| compound | space group | theory | mean electron mass [electron masses] |
|---|---|---|---|
| KBrF | I4/mmm | ML-r²SCAN+rVV10 | 1.1 |
| AgGa₃As₂Se₂ | P4̄m2, no. 115 | ML-r2SCAN meta-GGA | 0.07 |
| CsCSnCl₆ | P312, no. 149 | ML-r²SCAN+U+rVV10 | 4 |
| CsLuSe2 | R-3m | ML-r²SCAN+rVV10 | 0.4 |
| Rb₄LuNp₃S₈ | R3̄m, no. 166 | ML-r²SCAN+rVV10 | 0.5 |
| Ba₃Al₂ZrO₈ | P3̄m1, no. 164 | ML-r2SCAN meta-GGA | 1.2 |
| La₃SbO₄Cl₄ | P3₁21, no. 152 | ML-r2SCAN meta-GGA | 2.5 |
| K₄NaCuO₂S | P4/mmm, no. 123 | ML-r²SCAN+rVV10 | 0.8 |
| Cs₂PuI₂Cl₄ | P3₁, no. 144 | ML-r²SCAN+rVV10 | 21 |
| NaAl₂VO₆ | P2₁, no. 4 | ML-r2SCAN meta-GGA | 16 |
| Cs₂Li₂SiGeSe₂S₄ | P2₁/c, no. 14 | ML-r²SCAN+rVV10 | 1.6 |
| CsLuO₂ | P6₃/mmc, no. 194 | ML-r²SCAN, without spin-orbit coupling, over all directions | 0.5 |
| V₉Cr₂Te₃I₁₂Br₁₃ | P3̄m1, no. 164 | ML-r²SCAN+U+rVV10 | 5 |
| RaSe (radium selenide) | P6₃/mmc, no. 194 | ML-r²SCAN+rVV10 | 0.4 |
| LiLaO₂ | P2₁/c, no. 14 | ML-r2SCAN meta-GGA | 2.0 |
| C₁₁H₁₀AgN₃O₃ | Pmc2₁, no. 26 | ML-r²SCAN+rVV10 | 5 |